Machine-learned estimates follow: all values approximate what the named method would give, and none is a calculation or measurement. Some random noise has been added.

The incremental interstitial binding energy that estimated DFT-HSE06 assigns to the complex formed when an interstitial fluorine atom joins a dopant-vacancy complex of composition BeV in germanium (Ge) (remark: all defects neutral) is 2.6 eV.
The value we adopt for the estimated r2SCAN+rVV10 work of separation (relaxed separated slabs minus the joined interface, per unit area, with the impurity on its preferred side) of TiN(001) deposited over 1/3 ML of magnesium on YTaO₄(010) (remark: this method failed a lab check: a work of adhesion's change between two substrates) is 0.9 J/m^2.
Next is a single hydrogen interstitial at the interface between Sc₅Sn₃ and Si(001) (remark: an idealized interface), where estimated DFT-r2SCAN puts the best-site segregation energy (interface minus semiconductor interior) at -2.02 eV.
Estimated defect-pair binding energy (all species neutral, positive for attraction) for one arsenic atom in place of a host Se atom immediately neighbouring an adsorbed hafnium atom in single-layer WSe₂ (estimated DFT-HSE06): 0.8 eV.
The estimated r2SCAN+rVV10 relaxed separation energy per unit area for the K(110)/Si-terminated La₂SiO₅(010) interface with chlorine at an areal density of 8.1 nm^-2 (remark: this method failed a lab check: a work of adhesion's change between two substrates) is 0.68 J/m^2.
Evaluating the dopant segregation energy for one titanium atom in an interstitial position located at the Ge(110)/RhSi (FeSi type) boundary (remark: an idealized interface) with estimated DFT-r2SCAN gives -2.9 eV.
Q: What is the estimated DFT-HSE06 pairing energy (neutral defects, positive = bound) for Bi incorporated on the Si sublattice next to Y incorporated on the Ge sublattice in zincblende Si0.5Ge0.5 (alloy with ordered site occupancy)? A: 2.08 eV.
Applied to Au(001) on NaCl(110) with 8.4 chlorine atoms per square nanometre trapped beneath the film (remark: not checked against measurements), estimated DFT-r2SCAN gives the work of separation after relaxation as 0.2 J/m^2.
The value we adopt for the estimated DFT-HSE06 binding energy (positive if they attract) (between neutral defects) of Cu on La's site next to interstitial Zr in hexagonal La2O3 (P-3m1) is 6.9 eV.
Modelling Se on O's site next to interstitial Fe in α-Al2O3 (R-3c) with estimated DFT-HSE06, one finds that the association energy (neutral defects, isolated defects minus complex) is -0.22 eV.
This section concerns an interstitial boron atom at the plane of contact between ScPd₃ (relaxed from COD 1523568) and Si(001) (remark: an idealized interface), whose solute segregation energy (energy with the dopant at its preferred interface site less that with it in the semiconductor) in estimated DFT-r2SCAN is -2.4 eV.
What does estimated DFT-HSE06 give for the pairing energy (energy released on pairing) for neutral defects of a complex of the Li interstitial and the Ag interstitial in 2H-tungsten diselenide (P6<sub>3</sub>/mmc, #194)? 0.7 eV.
For manganese substituting for Mo and an added sodium atom on top of the layer in adjacent positions in the single-layer MoSe₂ lattice, the binding energy (neutral pair relative to its separate neutral parts, positive if bound) expected from estimated DFT-HSE06 is about 1.4 eV.
Question: For indium substituting for Mo as a nearest neighbour of substitutional fluorine on the Se site in single-layer MoSe₂, what is the binding energy (energy released when two neutral defects form a neutral pair) in estimated DFT-HSE06? Answer: 2.47 eV.
